Ni2FeF8 in No. 12 | ML-r2SCAN+U | elastic stiffness C12 48 GPa
GaAl2Pd9 in No. 123 | ML-DFT (r2SCAN) | elastic stiffness C12 166 GPa
MgCa2Sr6Te9 in No. 164 | ML-r2SCAN+rVV10 | elastic stiffness C12 20 GPa
C18Pd12F4 in No. 2 | ML-r2SCAN+rVV10 | elastic stiffness C12 38 GPa
SrCa2Pu3Nb3O18 in Pmn21 | ML-r2SCAN+U | elastic stiffness C12 80 GPa
C9H12N4O in No. 4 | ML-r2SCAN+rVV10 | elastic stiffness C12 9 GPa
NiNb3Hf4Ge6 in No. 53 | ML-DFT (r2SCAN) | elastic stiffness C12 111 GPa
MnS2O5 in No. 15 | ML-r2SCAN+U | elastic stiffness C12 24 GPa